At the ML-r2SCAN meta-GGA level, SnY6Sb3S2 in C2/m shows a second-order elastic constant C33 of 115 GPa. At the ML-r2SCAN meta-GGA level, Ag5YLa4 in P4/mmm shows a second-order elastic constant C33 of 81 GPa. At the ML-r2SCAN meta-GGA level, FeAgMg4Si2 in P-6m2 shows a second-order elastic constant C33 of 116 GPa. At the ML-r2SCAN meta-GGA level, In2YCa3 in Pmc2_1 shows a second-order elastic constant C33 of 59 GPa. At the ML-r2SCAN meta-GGA level, Bi2InCe4 in I4/mcm shows a second-order elastic constant C33 of 86 GPa. According to ML-r2SCAN meta-GGA, Pd12Ir2TaY9 in Pmmn has a second-order elastic constant C33 of 170 GPa. According to ML-r2SCAN meta-GGA, Pt2PdRhBa8 in Cmmm has a second-order elastic constant C33 of 37 GPa. At the ML-r2SCAN meta-GGA level, Ag2Sr2O3 in Pmmn shows a second-order elastic constant C33 of 127 GPa. According to ML-r2SCAN meta-GGA, Fe2Au6B in P-62m has a second-order elastic constant C33 of 181 GPa. According to ML-r2SCAN meta-GGA, IrLaGe in P-62m has a second-order elastic constant C33 of 175 GPa. At the ML-r2SCAN meta-GGA level, Cu2In3 in I4/mmm shows a second-order elastic constant C33 of 103 GPa. At the ML-r2SCAN meta-GGA level, SnMgSiO5 in C2/c shows a second-order elastic constant C33 of 235 GPa. At the ML-r2SCAN meta-GGA level, IrMgS3 in R-3 shows a second-order elastic constant C33 of 138 GPa. At the ML-r2SCAN+U level, Sn6Ca2SrBa3O18 in P6_3/mmc shows a second-order elastic constant C33 of 240 GPa. At the ML-r2SCAN+rVV10 level, titanium ditelluride in C2/m shows a second-order elastic constant C33 of 76 GPa. At the ML-r2SCAN+rVV10 level, C22H18Ag4As4O8 in P-1 shows a second-order elastic constant C33 of 33 GPa. At the ML-r2SCAN meta-GGA level, NaTiO(PO4) in Pnma shows a second-order elastic constant C33 of 189 GPa. According to ML-r2SCAN meta-GGA, Mo2Nb2O11 in Imm2 has a second-order elastic constant C33 of 176 GPa. At the ML-r2SCAN meta-GGA level, Pt2GeAs in P3m1 shows a second-order elastic constant C33 of 186 GPa. At the ML-r2SCAN meta-GGA level, Nb5Au3B in P63/mcm shows a second-order elastic constant C33 of 309 GPa. According to ML-r2SCAN meta-GGA, Y3CoAs in P-1 has a second-order elastic constant C33 of 103 GPa. According to ML-r2SCAN meta-GGA, Mg5Co6Ta in Cmmm has a second-order elastic constant C33 of 162 GPa. At the ML-r2SCAN meta-GGA level, In2HfS in C2/m shows a second-order elastic constant C33 of 103 GPa. According to ML-r2SCAN meta-GGA, Rh3Pd4ScSr2 in P-4m2 has a second-order elastic constant C33 of 156 GPa. At the ML-r2SCAN meta-GGA level, Sr2Pd4ZnAl3 in P-4m2 shows a second-order elastic constant C33 of 105 GPa. At the ML-r2SCAN meta-GGA level, Zn5Ta4Li6N12 in Amm2 shows a second-order elastic constant C33 of 214 GPa. At the ML-r2SCAN+rVV10 level, Ca3GdInS6 in R-3c shows a second-order elastic constant C33 of 123 GPa. According to ML-r2SCAN+rVV10, Ca2GeSe4 in P1 has a second-order elastic constant C33 of 59 GPa. According to ML-r2SCAN meta-GGA, Au2ZnAlSc in P-4 has a second-order elastic constant C33 of 143 GPa. According to ML-r2SCAN meta-GGA, OsAsNi in Pmn2_1 has a second-order elastic constant C33 of 351 GPa. At the ML-r2SCAN+rVV10 level, Re6Mn7Sr2S25 in P-1 shows a second-order elastic constant C33 of 85 GPa. At the ML-r2SCAN meta-GGA level, Mn2Ta5Si3GeB2 in Cmmm shows a second-order elastic constant C33 of 345 GPa.